At the ML-r²SCAN+rVV10 level, KLiReI4F2 (P21) shows a hole effective mass of 2.21 mₑ. According to ML-DFT-r2SCAN, Hf2Sb4Pd10Pt (C2/m) has an estimated band gap Eg of 0.00 eV. At the ML model of the study of adsorption in HSE06+D4 (starting from r²SCAN's structures) level, Ru2Ta5W2Zn2B16(0001) (R-3m) shows an adsorption energy ΔE_O calculated with HSE06+D4 of 0.78 eV. According to ML-r²SCAN, quasi-harmonic to first order, CaPd2 (Fd-3m) has a direction-averaged linear expansion coefficient αL(300 K) computed with the r2SCAN functional of 13.4 ppm/°C. According to ML-DFT-r2SCAN, the a-SiO2/a-HfO2 interface with Sr–Ta oxide interlayer (cation ratio 75:25) (remark: a learned potential made the glass; this method failed a lab check; the HfO2 is largely crystalline) has a gate threshold voltage shift of -0.932 V. At the ML-DFT-r2SCAN level, C20H10F10 (P-1) shows a high-frequency dielectric constant ε∞ (r2SCAN) of 2.58. According to ML-DFT-r2SCAN, melt-quenched amorphous 42.9Nb₂O₅·57.1TiO₂ (remark: a learned potential made the glass) has a static dielectric constant of 27.2. According to ML-DFT-r2SCAN, the (001) surface of Fr3K3P2Se4S4 (P4mm) (from the bulk band edges) has an ionization potential of 3.81 eV. At the ML-DFT-r2SCAN level, MoNi7 (Fm-3m) shows a shear modulus G of 94 GPa. At the ML-HSE06 + spin-orbit coupling level, the In0.8125Al0.1875As0.75Sb0.25/In0.25Al0.75As0.5Sb0.5 heterojunction on a (110) GaSb substrate (remark: this method failed a lab check) shows a VBM of In0.8125Al0.1875As0.75Sb0.25 relative to In0.25Al0.75As0.5Sb0.5 of 0.06 eV. At the ML-DFT-r2SCAN level, Y3SbS6 (R3) (at 300 K) shows a kL (no isotope scattering) of 1.95 W/m-K. At the ML-DFT-r2SCAN level, Ag2ZrS3 (Cc) shows an enthalpy of formation of -0.91 eV per atom. According to ML-DFT-r2SCAN, HfPt5Sn2 (I4/mmm) has an enthalpy of formation of -0.68 eV per atom. According to ML-r²SCAN+rVV10, glassy iron-antimony-tellurium (5 at.% Fe, 49 at.% Sb and 46 at.% Te) (remark: a learned potential made the glass) has a Young's modulus of 23.6 GPa. According to ML-r²SCAN with HSE06 band edges, a Sb vacancy in BaZn2(SbO4)2 (P21/c) (remark: further charges may be stable) has an acceptor ionization energy (−/0) of 2.20 eV. At the ML-DFT-r2SCAN level, SrGeV2O8 (P-3) shows an estimated band gap Eg of 3.64 eV.